amorphous tantalum-nitrogen-hydrogen (69 at.% Ta, 26 at.% N and 5 at.% H, ρ = 1.821 g/cm³) by ML-r2SCAN+rVV10 (remark: a learned potential made the glass) → ΔE_form -0.48 eV per atom
a-Si19.8Al11.7Sc7.4O47.1N14.1 by ML-r²SCAN (remark: a learned potential made the glass) → energy of formation per atom -2.64 eV per atom
Ba2In2O5 (Imma) by ML-r2SCAN+U and HSE06 → static dielectric constant ε0 16.5
K2TlPuI6 (P2_1/c) by ML-r2SCAN+U → formation energy per atom -1.43 eV per atom